Estimates for ideal, clean interfaces

Calculations on I4/mmm Ba2ZnN2(001) on Pnnm FeAs2(101) with estimated r²SCAN+rVV10 yield an interface separation energy of 1.03 J m⁻². With estimated r²SCAN+rVV10, we obtain for the HfN(001)–Ga(010) interface (remark: this method has passed no lab check, and failed one on pairs that react) a work of interfacial separation per unit area of 2.11 J m⁻². Calculations on P-3m1 Mg3Sb2(0001) on P-3m1 BaMg2Sb2(0001) with estimated r²SCAN+rVV10 yield an interface separation energy of 1.26 J m⁻². With estimated r²SCAN+rVV10, we obtain for pyrochlore Bi$_{2}$Ru$_{2}$O$_{7}$(100) grown on L12 Ni$_{3}$Si(100) an interface separation energy of 2.49 J m⁻². Calculations on 413 MAX phase AlTi$_{4}$N$_{3}$(0001) grown on cubic YH$_{2}$(110) with estimated r²SCAN+rVV10 yield an interface separation energy of 2 J m⁻². With estimated r²SCAN+rVV10, we obtain for P-3m1 Co2AlSi2(0001) on Pm-3m HfRu(100) an interface separation energy of 4.9 J m⁻². With estimated r²SCAN+rVV10, we obtain for bct In(101) grown on orthorhombic Mg$_{2}$SiO$_{4}$(100) (remark: this method failed a lab check: work of separation) an interface separation energy of 0.65 J m⁻². With estimated r²SCAN+rVV10, we obtain for the Ta$_{2}$Si(112)–Ni(001) interface (remark: this method has passed no lab check, and failed one on pairs that react) a work of interfacial separation per unit area of 4.79 J m⁻². With estimated r²SCAN+rVV10, we obtain for monoclinic Pt$_{3}$Si(10$\bar{1}$) grown on face-centered cubic Rh(100) an interface separation energy of 3.91 J m⁻². Calculations on tetragonal FePt(001) grown on rhombohedral Ni$_{3}$C(11$\bar{2}$3) with estimated r²SCAN+rVV10 yield an interface separation energy of 4.56 J m⁻². Calculations on monoclinic BaBiO$_{3}$(001) grown on ilmenite-type CaSnO$_{3}$(01$\bar{1}$2) with estimated r²SCAN+rVV10 yield an interface separation energy of 1.19 J m⁻². With estimated r²SCAN+rVV10, we obtain for the BaF$_{2}$(110)–Fe(110) interface (remark: this method failed a lab check: a work of adhesion's change between two substrates) a work of interfacial separation per unit area of 0.51 J m⁻². With estimated r²SCAN+rVV10, we obtain for orthorhombic Sr$_{2}$Nb$_{2}$O$_{7}$(010) grown on PbFCl-type LaSF(001) an interface separation energy of 0.45 J m⁻². With estimated r²SCAN+rVV10, we obtain for P63/mmc Tm(0001) on I4/mcm Zr2Ni(101) an interface separation energy of 2.89 J m⁻². Calculations on cubic MgAu(110) grown on cubic Li$_{2}$AgSb(110) with estimated r²SCAN+rVV10 (remark: this method failed a lab check: work of separation) yield an interface separation energy of 1.44 J m⁻². Calculations on Fd-3m SrPd2(110) on R-3m NaLuS2(10-14) with estimated r²SCAN+rVV10 (remark: this method failed a lab check: work of separation) yield an interface separation energy of 1.35 J m⁻². Calculations on cubic LaNi$_{2}$(100) grown on TaN(10$\bar{1}$0) (P$\bar{6}$m2) with estimated r²SCAN+rVV10 yield an interface separation energy of 2.5 J m⁻². Calculations on cubic ZrN(100) grown on B1 HoN(100) with estimated r²SCAN+rVV10 (remark: this method failed a lab check: work of separation) yield an interface separation energy of 1.48 J m⁻². Calculations on Fm-3m Co2MnGa(110) on P-421c Pd4Se(100) with estimated r²SCAN+rVV10 yield an interface separation energy of 3.85 J m⁻². Calculations on cubic GaAs(111)A grown on hexagonal CaIn$_{2}$P$_{2}$(0001) with estimated r²SCAN+rVV10 yield an interface separation energy of 1.32 J m⁻². With estimated r²SCAN+rVV10, we obtain for rutile-type RuO$_{2}$(101) grown on bct In(001) an interface separation energy of 1.94 J m⁻². With estimated r²SCAN+rVV10, we obtain for hexagonal SrAg$_{5}$(0001) grown on trigonal ZrS$_{2}$(0001) (remark: this method failed a lab check: work of separation) an interface separation energy of 1.09 J m⁻². Calculations on P-6m2 MoP(10-10) on Fd-3m YPt2(111) with estimated r²SCAN+rVV10 yield an interface separation energy of 3.13 J m⁻². With estimated r²SCAN+rVV10, we obtain for Pm-3m FeRh(110) on P-421m BaSe3(100) (remark: this method failed a lab check: work of separation) an interface separation energy of 2.46 J m⁻².